Values estimated by a neural network for possibly hypothetical materials.

Formula	Space group	Case	Theory	Specific surface energy [J/m^2]
orthorhombic BiHfCl₇	Pmc2₁	(100) surface plane	ML-r²SCAN+rVV10	0.1